Rough figures, taken from calculations and perturbed at random.

Within approximate r²SCAN, the highest saddle-point energy for solute jumps for Y migration by the vacancy mechanism in Al2O3 (R-3c, corundum, on Al's site, paired with a vacancy of Al, charge -3) comes to about 2.3 eV.
Checked the approximate r²SCAN highest saddle-point energy for solute jumps for diffusion of Ru-site Ti via Ru vacancies in hcp ruthenium metal and got 0.22 eV.
The approximate HSE result for the highest saddle-point energy for solute jumps of diffusion of Se-site Cl via Se vacancies in bulk 2H-tungsten(IV) selenide (singly positive) is 3.12 eV.
Note that the approximate HSE highest saddle-point energy for solute jumps for diffusion of As-site N via As vacancies in zinc-blende gallium(III) arsenide (singly positive) is about 2.9 eV.
